Estimates, from a fitted model

compound | ML-estimated band gap [electron-volts]
ZnPS | 1.70
cubic Cs2Sn2ICl5 [Pm-3m] | 2.35
KSb3(SeO6)2 | 3.94
Ag2ScAlTe4 | 1.49
KLaSiSe4 | 2.94
Li3LaCl6 | 7.02
CsTe2Fe | 0.64
Sr2CaSb2 | 1.47